monoclinic S<sub>4</sub>SiTe (space group C2/m), 300 K
functional: ML-r2SCAN+rVV10
lattice thermal conductivity κ<sub>l</sub> in the absence of isotopic disorder: 4.8 W/mK

orthorhombic Ga<sub>6</sub>Hf<sub>5</sub>La<sub>5</sub> (space group Amm2)
functional: ML-DFT (r2SCAN)
ΔE<sub>f</sub>: -0.44 eV atom⁻¹

non-crystalline 35.1Ta<sub>2</sub>O<sub>5</sub>-64.9SiO<sub>2</sub> (mol%)
functional: ML-DFT (r2SCAN)
remark: a learned potential made the glass
per-atom formation energy: -2.93 eV atom⁻¹

non-crystalline 89TiO<sub>2</sub>-11PbO (mol%)
functional: ML-r2SCAN with HSE06's shift
remark: a learned potential made the glass; this method failed a lab check
predicted optical band gap E<sub>g</sub> from the Tauc plot: 3.82 eV

NaTaO<sub>3</sub> (001) covered by Cd (0001)
functional: ML-r2SCAN+rVV10 with HSE06 band edges
electron barrier height: 0.11 eV

fcc copper, dilute W solute
functional: ML-DFT (r2SCAN)
ΔH<sub>sol</sub> (elemental solute reference): 2.58 eV

trigonal AlCu<sub>2</sub>FO<sub>4</sub> (space group P-3m1)
functional: ML-hybrid DFT (HSE06)
ΔE<sub>f</sub>: -1.58 eV atom⁻¹

cubic Ag<sub>2</sub>F<sub>4</sub>Zn (space group Fd-3m)
functional: ML-DFT (r2SCAN)
CBM effective mass: 0.45 m0

monoclinic AsBeGeP (space group Cc), Co<sub>Ge</sub>
functional: an ML model of the study of a defect (r2SCAN, against HSE06's band edges)
remark: further charges may be stable
ΔH<sub>f</sub> of the defect at E<sub>F</sub> = E<sub>VBM</sub> + E<sub>g</sub>/2 in its most favorable growth limit: 1.82 eV

largely disordered NbAl on amorphous HfO2 with 4.5 O/nm² between them
functional: ML-DFT (r2SCAN)
remark: a learned potential made the glass
unrelaxed W<sub>sep</sub>: 3.01 J m-2

P6<sub>3</sub>/mmc Ta<sub>2</sub>AlC (0001)/I4/mcm W<sub>5</sub>Si<sub>3</sub> (101) stack
functional: ML-r2SCAN+rVV10
remark: this method failed a lab check
W<sub>sep</sub>: 5.27 J m-2

crystalline Nb<sub>3</sub>Ti on top of a-HfO<sub>2</sub>
functional: ML-DFT (r2SCAN)
remark: a learned potential made the glass; this method failed a lab check
effective work function: 3.73 eV